Ti3Rh4Sb4 [I-42m]
functional: ML-DFT (r2SCAN)
conduction-band polaron binding energy: 12 meV

As1 Ca2 Mg1 Sb1 [P2/m, No. 10]
functional: ML-DFT (r2SCAN)
conduction-band polaron binding energy: 23 meV

Ca2 P2 Sr1 [P-3m1, No. 164]
functional: ML-r2SCAN+rVV10 and r2SCAN
conduction-band polaron binding energy: 52 meV

Ga4 La6 O15 [R3, No. 146]
functional: ML-DFT (r2SCAN)
conduction-band polaron binding energy: 157 meV